Output of a DFT surrogate for real and hypothetical materials (not calculations):

Calculations on CaVSb$_3$ (Pbcm) with ML-DFT (PBEsol) yield an electrical resistivity at 300 K of 68 uOhm cm.